Surrogate-model predictions

formula & space group & system & method & remark & result \\
\hline
alpha-Al2O3 & R-3c & Mn on Al's site next to interstitial Na & ML-estimated HSE & - & binding energy (positive if they attract) (Fermi level at mid-gap) 0.72 eV \\
m-hafnium(IV) oxide & - & N$_{\mathrm{i}}$–Li$_{\mathrm{Hf}}$ center & estimated HSE & shallow levels aren't counted & transition level above valence band (+3/+2) 0.51 eV \\
4H-SiC & P63mc & vanadium (V, which isn't a vacancy) on Si's site next to interstitial Cr & surrogate HSE & - & binding energy (positive if they attract) (between neutral defects) 2.1 eV \\
β-gallium sesquioxide & C2/m, no. 12 & migration of the P$_{\mathrm{O}}$–Vac$_{\mathrm{O}}$ pair, singly negative & ML-estimated HSE & - & migration barrier 3.89 eV \\
2H-WS2 & P63/mmc & O on S's site next to interstitial O & surrogate HSE & - & binding energy (positive if they attract) (Fermi level at the conduction band's bottom) 0.5 eV \\
wurtzite GaN & P63mc & Be on Ga's site next to interstitial N & ML-estimated HSE & shallow levels aren't counted & transition level above valence band (0/-1) 2.65 eV \\
tetragonal zirconium(IV) oxide & P4$_2$/nmc, no. 137 & migration of the niobium interstitial, net charge +4 & ML-predicted HSE & - & migration barrier 2.53 eV \\
Ge & Fd-3m & Co migration by the interstitial mechanism, diamond-cubic, charge 0 & estimated HSE & - & migration barrier 0.14 eV \\
zincblende gallium monoarsenide & F$\bar{4}$3m, no. 216 & Si$_{\mathrm{Ga}}$–F$_{\mathrm{As}}$ center & ML-HSE & - & binding energy (positive if they attract) (F_As(-2) + Si_Ga(+1) + 2 e⁻ → F_As–Si_Ga(-3)) 1.28 eV \\
monoclinic HfZrO$_4$ (hafnium zirconate) & Pc, no. 7 & Ga$_{\mathrm{Zr}}$–Br$_{\mathrm{O}}$ center, modeled as an ordered alloy & ML-predicted HSE & - & binding energy (positive if they attract) (Fermi level at mid-gap) 1.19 eV \\
cassiterite (tin(IV) oxide) & - & Fe$_{\mathrm{i}}$–Nb$_{\mathrm{Sn}}$ center & ML-predicted HSE & - & binding energy (positive if they attract) (Nb_Sn(+1) + Fe_i(+1) → Nb_Sn–Fe_i(+2)) -0.26 eV \\
argutite (germanium(IV) oxide) & - & S$_{\mathrm{O}}$–Ga$_{\mathrm{Ge}}$ center & ML-predicted HSE & - & binding energy (positive if they attract) (Ga_Ge(-1) + S_O(+2) → Ga_Ge–S_O(+1)) 1.11 eV \\
wurtzite aluminium nitride & - & Y$_{\mathrm{Al}}$–O$_{\mathrm{N}}$ center & estimated HSE & - & binding energy (positive if they attract) (O_N(0) + Y_Al(0) → O_N–Y_Al(0)) 0.92 eV \\
A-lanthanum sesquioxide & - & Cl$_{\mathrm{i}}$–Ge$_{\mathrm{La}}$ center & ML-HSE & shallow levels aren't counted & transition level above valence band (0/-2) 3.63 eV \\
tetragonal strontium titanium trioxide & - & S$_{\mathrm{O}}$–La$_{\mathrm{Sr}}$ center & ML-HSE & - & binding energy (positive if they attract) (La_Sr(+1) + S_O(0) → La_Sr–S_O(+1)) -0.18 eV \\
diamond-cubic carbon & Fd$\bar{3}$m, no. 227 & migration of the Mg$_{\mathrm{C}}$–Vac$_{\mathrm{C}}$ pair, net charge -4 & ML-predicted r²SCAN & - & migration barrier 7.24 eV \\
quartz (silicon(IV) oxide) & P3$_2$21, no. 154 & Cu$_{\mathrm{i}}$–Na$_{\mathrm{Si}}$ center & surrogate HSE & - & binding energy (positive if they attract) (Na_Si(-2) + Cu_i(+1) → Na_Si–Cu_i(-1)) 3.64 eV \\
zincblende indium monophosphide & - & Sn$_{\mathrm{In}}$–Fe$_{\mathrm{In}}$ center & ML-estimated HSE & - & binding energy (positive if they attract) (Fe_In(-1) + Sn_In(+1) → Fe_In–Sn_In(0)) 0.29 eV \\
diamond cubic Si & Fd-3m & I on Si's site next to interstitial Li & ML-HSE & - & binding energy (positive if they attract) (I_Si(+1) + Li_i(+1) → I_Si–Li_i(+2)) 0.09 eV \\
zincblende gallium(III) antimonide & F$\bar{4}$3m, no. 216 & migration of the ruthenium interstitial, net charge 0 & ML-estimated HSE & - & migration barrier 0.74 eV \\
rhombohedral lanthanum aluminium oxide & R$\bar{3}$c, no. 167 & Re$_{\mathrm{Al}}$–Mg$_{\mathrm{Al}}$ center & ML-HSE & - & binding energy (positive if they attract) (Mg_Al(-1) + Re_Al(+3) → Mg_Al–Re_Al(+2)) 0.53 eV \\
zincblende gallium monophosphide & F$\bar{4}$3m, no. 216 & migration of the iodine interstitial, singly negative & estimated HSE & - & migration barrier 1.11 eV \\